{"formula": "WSi2/GaAs(001) metal-semiconductor junction", "xc": "ML-DFT-r2SCAN", "interface energy [J/m²]": 2.07}
{"formula": "manganese disulfide", "sg": "P31m, no. 157", "case": "(0001) surface plane", "xc": "ML-r2SCAN+rVV10", "surface energy [J/m2]": 0.15}
{"formula": "SbS2F6", "sg": "P-1, no. 2", "xc": "ML-DFT-HSE06", "predicted band gap [eV]": 3.12}
{"formula": "Mg3Ni2O8", "sg": "Cmce, no. 64", "xc": "ML-r2SCAN+U", "remark": "without LO-TO splitting", "highest zone-center phonon [cm-1]": 816}